Formula; Space group; System; Method; Remark; Result
silver indium sulfide; I-42d; Ag diffusion via vacancies, ion charge: 1, path: the easiest; ML-r2SCAN on a learned potential's paths; -; diffusion barrier 0.61 eV
B2Mn3Rh3Si4; P2_1/m; (001) face; ML-r2SCAN; -; r2SCAN-calculated adsorption energy E_ads for OH -0.96 eV
SrCdGa4O8; Imm2; interstitial O; ML-HSE06; further charges may be stable; E(1+/0) - E_VBM 1.18 eV
Ca2O4P; Pbam; (110) face, from the bulk band edges; ML-r2SCAN+U; -; ionization energy 3.42 eV
ML WSe2 with a Hf2P2O9 overlayer; -; -; ML-r2SCAN with hybrid band edges; "a learned potential made the glass; this method failed a lab check"; conduction band step from WSe2 to Hf2P2O9 1.80 eV
Al12C12GeSn2; P6_3mc; -; ML-r2SCAN; -; electronic contribution to the dielectric constant 7.62
CaPPt; Pnma; neutral P vacancy (V_{P}), in the phosphorus-rich limit; ML-r2SCAN; -; E_form 2.14 eV
BInPtRh; R3m; -; ML-r2SCAN; -; ωp 5.08 eV
C11H14N2O4; P2_1; interstitial H (H_{i}) diffusion, ion charge: 2, path: the easiest; ML-HSE06 on a learned potential's paths; -; diffusion barrier 0.51 eV
interface of In0.6875Ga0.3125As0.875P0.125 with ZnSe, strained to In0.875Al0.125As (001); -; -; ML-HSE06+SOC; this method failed a lab check; valence band step from ZnSe to In0.6875Ga0.3125As0.875P0.125 0.58 eV
Ge4NbTi; Fm-3m; (100) face; ML-r2SCAN; -; work function φ 4.45 eV
Ir2HfSi; Pnma; -; ML-r2SCAN; -; resistivity ρ at 300 K 87 μΩ·cm
BO28Ti7V8; P1; -; ML-r2SCAN+U; -; effective mass (holes) 14.3 m_0
La6NP2; P2_1/c; -; ML-r2SCAN; -; resistivity ρ at 300 K 268 μΩ·cm
Er3LaS6; P2_1/m; (201) face; ML-r2SCAN+rVV10; 4f levels left out; ionization energy 6.17 eV
Y2NiPd7; P4mm; -; ML-r2SCAN; -; ωp 3.44 eV
Cs12O20PuTh3Ti3; R-3m; -; ML-r2SCAN; -; electron band mass 13.8 m_0
GaSiTeSe glass (atomic ratio Ga:Si:Te:Se = 24:11:24:41); -; -; an ML model of a learned potential; -; ρ 4.39 g/cm³
interface of β-Ga2O3 with β-Al1.5In0.5O3, strained to β-Al0.5In0.5GaO3 (001); -; -; an ML model of a dielectric-dependent hybrid+SOC; this method failed a lab check; valence band step from β-Al1.5In0.5O3 to β-Ga2O3 0.35 eV
LaCu6Al6; Immm; (101) surface; ML-r2SCAN; -; work function φ 4.03 eV
Fe2PdPt; P2_1/m; neutral Fe vacancy (V_{Fe}), in the iron-rich limit; ML-r2SCAN; -; E_form 1.25 eV
lead metatantalate; P4/mmm; -; ML-HSE06; -; electronic contribution to the dielectric constant 5.16
Y(0001)–In2O3(110) (bixbyite structure) interface; -; -; ML-r2SCAN+rVV10 with HSE06 band edges; -; electron barrier height -0.57 eV
AtK3O; P6_3/mmc; -; ML-r2SCAN+rVV10; -; electron band mass 0.33 m_0
ordered BaSe0.75S0.25; P2/c; -; ML-r2SCAN+rVV10; -; bulk modulus 41.9 GPa
ML MoTe2/HfTe2 interface; -; -; ML-r2SCAN+rVV10; -; unrelaxed W_sep 0.27 J m⁻²
Nb impurity in Al at T = 800 K; -; -; ML-r2SCAN; -; GB segregation free energy -0.36 eV
HgO3S4Sc12; C2/m; -; ML-r2SCAN+rVV10; -; shear modulus μ 59 GPa
HfOs on β-Ga2O3(100); -; -; ML-r2SCAN with HSE06 band edges; this method failed a lab check; electron barrier height 0.11 eV
Hg8Na; P6/mmm; -; ML-r2SCAN; -; ωp 5.27 eV
Ag2GeSTe2; Cmc2_1; -; ML-r2SCAN+rVV10; -; electron band mass 0.117 m_0
Mg2Be4SiGeP6; Pm; -; ML-r2SCAN; without LO-TO splitting; highest optical phonon frequency at Γ 577 cm^-1